monolayer PtSe2 supported on 1T-TaSe2
functional: ML-r2SCAN+rVV10 with HSE06 band edges
remark: this method failed a lab check
Schottky barrier Φn: 0.86 eV